Estimates, from a fitted model

Columns: ML-estimated band gap [eV]; ML-estimated modulus of elasticity [GPa]; ML-estimated melting point T_m [kelvins]
RbCuHfS$_{3}$: 1.62 65 1388
Ca$_{2}$PdO$_{2}$F$_{2}$: 1.71 140 1629
Al$_{0.97}$Y$_{0.03}$N: 5.77 290 2553
GdBi$_{2}$S$_{4}$F: 1.26 72 1333
LuN$_{3}$O$_{9}$: 4.56 28 633
TeBr0.18H2.82CCl3: 2.87 12 337
Mo0.3W0.7S1.44Se0.56: 1.87 100 1516
MnCu$_{2}$GeTe$_{4}$: 0.89 51 908
Y$_{3}$CuGeSe$_{7}$: 1.87 76 1409
Co$_{1.89}$Ge$_{1.11}$O$_{4}$: 3.14 180 1782
Ba$_{0.1}$Sr$_{2.9}$Se$_{3}$ClO$_{8}$: 4.48 63 1224
GdSeI (Pnma, orthorhombic): 2.89 36 1524
RbTb$_{2}$CuS$_{4}$: 1.96 77 1555
SrMn$_{0.94}$Fe$_{0.06}$Ge: 0.44 75 1462
Rb$_{2}$PdCl$_{4}$I$_{2}$: 1.57 18 637
BaCa$_{4}$Au$_{2}$O$_{8}$: 2.48 130 1856
Lu6VAg3S13: 1.37 70 1617
Cs2GeI0.58Br5.42 (Fm-3m): 1.92 16 744
Ge$_{0.4}$Si$_{0.6}$Ru: 0.23 250 1872
Sr$_{0.7}$Ba$_{0.3}$TeS$_{3}$: 2.06 41 966
BiNaCs$_{2}$Br$_{6}$: 2.63 22 887
ZnP$_{0.95}$Sb$_{0.05}$S$_{3}$: 3.08 46 981
Cs4CdBr6: 4.80 16 844
K0.95Rb0.05Be2BO3F2: 8.52 90 1209